Calculated results with some random noise added

crystal & case & functional & E(0/-1) − E_VBM [eV] \\
\hline
4H-SiC & complex of substitutional C on the Si sublattice and Ga in place of one Si atom & approximate HSE06 & 0.8 \\